Properties predicted by machine learning for possibly hypothetical materials.

With ML-r2SCAN meta-GGA, we obtain for amorphous SiO2/HfO2 with an oxide layer of 50% Lu and 50% V (remark: a learned potential made the glass; this method failed a lab check; the HfO2 is largely crystalline) a threshold-voltage change (ΔV_TH) of -0.12 V.
With ML-r2SCAN+rVV10, we obtain for Mg2ThN2 (#166) a formation energy from the elements of -1.2 eV atom⁻¹.